Machine-learning estimates, not calculations

Within ML-predicted r2SCAN+rVV10, Li$_2$CeP$_2$(0001) covered by Ru$_2$Si(001) (remark: this method failed a lab check: work of separation) is found to have a work of separation W$_{sep}$ of 1.47 J m⁻².
Fe(110) on WO3(−101) (monoclinic tungsten trioxide structure) was studied in ML-predicted r2SCAN+rVV10 (remark: this method failed a lab check: a work of adhesion's change between two substrates), where its work of separation W$_{sep}$ equals 1.31 J m⁻².
CaCl$_2$(010) covered by Zn$_2$SnO$_4$(010) [spinel (110)] was studied in ML-predicted r2SCAN+rVV10, where its work of separation W$_{sep}$ equals 1.04 J m⁻².
SbI$_3$(0001) covered by Zr(0001) was studied in ML-predicted r2SCAN+rVV10 (remark: this method failed a lab check: work of separation), where its work of separation W$_{sep}$ equals 1.86 J m⁻².
cubic CuI(100) covered by NbRuSb(100) was studied in ML-predicted r2SCAN+rVV10, where its work of separation W$_{sep}$ equals 1.2 J m⁻².
Within ML-predicted r2SCAN+rVV10, CaGeN$_2$(001) covered by Hf$_3$Te$_2$(001) (remark: this method failed a lab check: work of separation) is found to have a work of separation W$_{sep}$ of 0.68 J m⁻².
Within ML-predicted r2SCAN+rVV10, YOF(0001) covered by Ta(100) (remark: this method failed a lab check: work of separation) is found to have a work of separation W$_{sep}$ of 0.99 J m⁻².
Within ML-predicted r2SCAN+rVV10, Sc$_2$Si$_2$O$_7$(010) covered by Mo(100) (remark: this method failed a lab check: work of separation) is found to have a work of separation W$_{sep}$ of 1.89 J m⁻².
Within ML-predicted r2SCAN+rVV10, AgCd$_2$GaS$_4$(110) covered by NiSi(001) (remark: this method failed a lab check: work of separation) is found to have a work of separation W$_{sep}$ of 1.16 J m⁻².
LiH(100) covered by Na(100) was studied in ML-predicted r2SCAN+rVV10 (remark: this method failed a lab check: work of separation), where its work of separation W$_{sep}$ equals 0.18 J m⁻².
Within ML-predicted r2SCAN+rVV10, IrO$_2$(110) covered by hexagonal Co(10$\bar{1}$0) is found to have a work of separation W$_{sep}$ of 2.63 J m⁻².
Within ML-predicted r2SCAN+rVV10, AlN(11$\bar{2}$0) covered by RbI(100) is found to have a work of separation W$_{sep}$ of 0.41 J m⁻².